According to ML-HSE06, on the structure from r2SCAN, the zinc ruthenium oxide Zn3RuO5 (Pnma, no. 62) has an electronic contribution to the relative permittivity at the HSE06 level of 5.34.